Machine-learning estimates, not calculations

estimated HSE06 gives interstitial Be beside P at a Si site in 3C-SiC (remark: shallow levels aren't counted) a transition level below conduction band (+3/+1) of 0.85 eV.
ML-r2SCAN gives H_Si bound to a nearest-neighbour Si vacancy carrying total charge +1 in Si (diamond-cubic) a migration enthalpy of 1.43 eV.
estimated HSE06 predicts that the Ca-on-Al substitution as a nearest neighbour of one F atom in place of a host O atom in alpha-Al2O3 (remark: shallow levels aren't counted) has a CBM-referenced depth of ε(+2/+1) of 7.84 eV.
surrogate HSE06 gives substitutional Mg on the Si site paired with the Cu_Si substitutional defect at nearest-neighbour distance in α-quartz SiO2 (P3221) (remark: shallow levels aren't counted) a transition level above valence band (-2/-4) of 4.75 eV.
ML-HSE06 predicts that Mg on Si's site next to interstitial H in zircon-type HfSiO4 has a binding energy (positive if they attract) (Mg_Si(0) + H_i(+1) → Mg_Si–H_i(+1)) of 1.03 eV.
estimated r2SCAN gives the interstitial Hf atom in the +1 charge state in InGaAs2 (ordered zinc-blende) an activation energy for migration of 1.24 eV.
ML-predicted HSE06 predicts that the Ca_Zr-S_O pair in monoclinic ZrO2 (P21/c) has a binding energy for Ca_Zr(0) + S_O(+6) → Ca_Zr–S_O(+6) of 1.68 eV.
surrogate HSE06 predicts that the Mn_Hf-Se_O pair in HfZrO4 (Pc) (an ordered alloy) has an energy lowering upon pairing, Mn_Hf(-3) + Se_O(0) → Mn_Hf–Se_O(-3) of 0.92 eV.
surrogate r2SCAN predicts that Ge interstitial [0] in wurtzite GaN has a diffusion barrier of 1.12 eV.
estimated HSE06 predicts that Zr occupying one Ga site and the Se_As substitutional defect on neighbouring sites in zinc-blende GaAs has a pair binding energy at total charge 0 of 0.17 eV.
surrogate HSE06 gives the Be_Zn-Re_In complex in crystalline InGaZnO4, with Ga and Zn ordered in rows a charge-conserving binding energy for Be_Zn(0) + Re_In(+3) → Be_Zn–Re_In(+3) of 0.13 eV.
ML-predicted HSE06 predicts that interstitial K beside a C atom occupying an O site in Si2N2O (Cmc21) (remark: shallow levels aren't counted) has a thermodynamic +2/+1 level above the valence band of 0.23 eV.
ML-estimated HSE06 gives one Bi atom in place of a host Ge atom adjacent to the Fe_i defect in diamond-cubic Ge (Fd-3m) a binding energy with pair and constituents neutral of 0.05 eV.
ML-estimated HSE06 gives Ta at a Hf site next to Ti replacing a Hf atom in monoclinic HfO2 a Fermi-level-dependent binding energy at the conduction band's bottom of -0.31 eV.
surrogate HSE06 predicts that one Cl atom in an interstitial position paired with the Ge-on-Y substitution at nearest-neighbour distance in bixbyite Y2O3 has a binding energy, neutral complex from neutral partners of 2.57 eV.
ML-estimated HSE06 gives a nearest-neighbor pair of Be at a Ge site and Al replacing a Ge atom in quartz-type GeO2 a binding energy for Al_Ge(0) + Be_Ge(0) → Al_Ge–Be_Ge(0) of 1.2 eV.
ML-predicted HSE06 gives Te on C's site next to interstitial H in cubic diamond (C) a binding energy of the complex formed via Te_C(+1) + H_i(0) → Te_C–H_i(+1) of 2.82 eV.
ML-predicted HSE06 predicts that W at a site normally held by In paired with interstitial Co at nearest-neighbour distance in bixbyite In2O3 has a binding energy (positive if they attract) (Fermi level at the host's own trapped hole's level) of -2.59 eV.
surrogate HSE06 gives the -1 state of vacancy-assisted Nb on Zn sites (with V_Zn) in zinc-blende ZnSe a migration barrier of 1.68 eV.
surrogate HSE06 predicts that substitutional Hf on the Ga sublattice next to substitutional Lu on the Ga sublattice in beta-Ga2O3 has a complex binding energy for total charge +1 of 0.07 eV.
ML-r2SCAN predicts that Ge migration by the interstitial mechanism in Y3Al5O12 (Ia-3d) (garnet, charge 0) has an energy barrier for diffusion (excluding formation) of 0.66 eV.
ML-predicted HSE06 predicts that a complex of Zr at a site normally held by Mg and the V_Mg defect at nearest-neighbour separation in rock-salt MgO has a binding energy of the complex formed via Zr_Mg(+2) + v_Mg(0) → Zr_Mg–v_Mg(+2) of 0.66 eV.
ML-HSE06 gives C on P's site next to interstitial H in zinc-blende GaP a pair binding energy (C_P(-1) + H_i(-1) → C_P–H_i(-2)) of 0.05 eV.
surrogate HSE06 predicts that the Sb_B substitutional defect as a nearest neighbour of the N monovacancy in bulk hexagonal BN (remark: shallow levels aren't counted) has a location of ε(+3/+2) above the valence band edge of 0.47 eV.